However they are worded, all statements below give machine-learned estimates of the named method's results, not calculations or measurements. Some random noise has been added.

Entry for a pair of adjacent defects in SiGe, ordered as zinc blende (the real alloy is random) comprising substitutional Pd on the Si site and a single Sc atom replacing Ge: ML-HSE06 pair dissociation energy (energy needed to split the neutral pair into isolated neutral defects) = 1.9 eV.
The ML-r2SCAN value of the best-site segregation energy (interface minus semiconductor interior) for an interface between VGe2 and Si(001) containing one S atom in an interstitial position (remark: an idealized interface) is about -3.3 eV.
Question: For the Mn_i defect next to the Mn_i defect in cuprite Cu2O, what is the binding energy (cost of moving the two defects far apart, all species neutral) in ML-HSE06? Answer: 3.56 eV.
At the ML-r2SCAN level, the best-site segregation energy (interface minus semiconductor interior) for a single Fe interstitial at the interface of Y on Ge(001) (remark: an idealized interface) is -2.0 eV.
According to ML-r2SCAN, the best-site segregation energy for an interface between NbC (rock salt) and Si(001) containing one Pt atom in an interstitial position (remark: an idealized interface) equals -2.9 eV.
With ML-HSE06, the pair binding energy (neutral charge states, negative if unbound) for a pair of adjacent defects in bixbyite Y2O3 comprising As occupying one O site and the P-on-O substitution is 2.5 eV.
Applied to substitutional F on the N site immediately neighbouring the O interstitial in bulk hexagonal BN (remark: all defects neutral), ML-HSE06 gives the pair binding energy as about 8.7 eV.
The table lists the ML-r2SCAN+rVV10 separation energy per unit area (after relaxation, impurity kept on the side that minimizes the energy) for the Ir(111)/rutile-type OsO2(110) interface after the addition of 6.6e14 atoms/cm² of S (remark: this method has passed no lab check, and failed one on pairs that react) as about 0.85 J/m².
Checked the ML-r2SCAN segregation energy (best interface site versus semiconductor bulk, negative values favour pile-up) for the HfOs/Si(110) heterointerface hosting an extra Ni atom between lattice sites (remark: an idealized interface) and got -1.7 eV.
[ML-r2SCAN] The solute segregation energy (energy with the dopant at its preferred interface site less that with it in the semiconductor) for C at an interstitial site at the interface that Si(111) forms with Mo3Si (A15) (remark: an idealized interface) is -1.7 eV.
Property: relaxed adhesion energy (work per area to split the interface, minimized over which surface keeps the impurity); system: Ca(111)/N-ended ε-Fe2N-type Ta2N(11-21) with 2.0e14 atoms/cm² of C between film and substrate (remark: not checked against measurements); ML-r2SCAN value: about 1.6 J/m².
The ML-r2SCAN relaxed film-substrate work of separation for a layer of Nb(110) on a substrate of tetragonal zirconia-type HfO2(101) with an amount of Cl equivalent to 1/3 ML sandwiched between them (remark: not checked against measurements) is 0.2 J/m2.
Method: ML-HSE06; property: binding energy; structure: a single Te atom replacing O with a single Br atom replacing O as its nearest neighbour in anatase TiO2 (remark: all defects neutral); value: 0.8 eV.
The total binding energy (energy released on assembling the neutral cluster from isolated neutral defects) obtained with ML-HSE06 for the BeGa3V cluster in Ge (Fd-3m) is about 2.3 eV.
The bulk-to-interface transfer energy (dopant energy at the best interface site minus that in the semiconductor) obtained with ML-r2SCAN for an interface between RuO2 and Si(001) containing a single C interstitial (remark: an idealized interface) is about -4.4 eV.
The pair stabilization energy (energy saved by combining two neutral defects into a neutral complex) obtained with ML-HSE06 for Al2O3 (C2/m) containing S at a site normally held by O and Se at a site normally held by O as nearest neighbours is about -1.30 eV.
ML-r2SCAN | Sb at a site normally held by Si at the Ni3Sn4/Si(111) interface (remark: an idealized interface) | best-site segregation energy | -0.9 eV
